Approximate values from a learned model (not first-principles results)

We ran ML-r2SCAN+rVV10 on amorphous Te<sub>59</sub>Se<sub>41</sub> (remark: a learned potential made the glass) and found that its energy of formation is 0.10 eV/atom.